Estimated by a model fitted to DFT

Compound; Symmetry; Case; Method; Result
SnO; P4/nmm; Si migration by the interstitial mechanism, tetragonal, charge +2; surrogate HSE06; migration barrier 1.08 eV
HfZrO4; Pc; nearest-neighbor pair of a missing zirconium atom and aluminum in place of one zirconium atom, an ordered alloy; surrogate HSE06; binding energy (positive if they attract) (Al_Zr(-1) + v_Zr(0) → Al_Zr–v_Zr(-1)) 0.94 eV